Estimated by a model fitted to DFT

ML-estimated HSE06 run on monoclinic HfO2 in P21/c, B on Hf's site next to Sn on Hf's site (remark: shallow levels aren't counted) finished: trap level Et − Ev (-3/-1) = 4.4 eV
ML-estimated HSE06 run on ordered Hf0.5Zr0.5O2 in Pc, K_Hf-Sc_Hf complex, ordered arrangement of the alloy atoms (remark: shallow levels aren't counted) finished: acceptor ionization energy (-1/0) = 1.19 eV
surrogate HSE06 run on GaN (gallium nitride), Li_Ga-V_Ga complex (remark: shallow levels aren't counted) finished: trap level Et − Ev (0/+1) = 0.72 eV
ML-estimated HSE06 run on 4H-SiC in P6_3mc, Ge_Si-Ti_C complex (remark: shallow levels aren't counted) finished: trap level Et − Ev (+1/+2) = 0.48 eV
ML-HSE06 run on wurtzite AlN in P63mc, interstitial Fe next to interstitial K (remark: shallow levels aren't counted) finished: trap level Et − Ev (-1/+1) = 5.29 eV
surrogate HSE06 run on monoclinic ZrO2 in P2_1/c, Fe_Zr-Si_O complex (remark: shallow levels aren't counted) finished: trap level Et − Ev (+5/+6) = 0.33 eV
surrogate HSE06 run on beta-Si3N4 in P6_3/m, V_Si-K_i complex (remark: shallow levels aren't counted) finished: trap level Et − Ev (-3/-2) = 2.65 eV
ML-HSE06 run on corundum (Al2O3), complex formed by zinc substituting for aluminum and an interstitial vanadium atom (remark: shallow levels aren't counted) finished: trap level Et − Ev (+1/+2) = 2.82 eV
ML-estimated HSE06 run on HfSiO4 in I4_1/amd, Na_Si-V_Si complex (remark: shallow levels aren't counted) finished: trap level Et − Ev (+1/+2) = 0.23 eV
ML-estimated HSE06 run on alpha-quartz SiO2 in P3_221, Fe_Si-Cu_i complex (remark: shallow levels aren't counted) finished: trap level Et − Ev (-2/0) = 6.74 eV
ML-estimated HSE06 run on rhombohedral LaAlO3 in R-3c, Sc_La-Na_i complex (remark: shallow levels aren't counted) finished: trap level Et − Ev (+1/+2) = 0.16 eV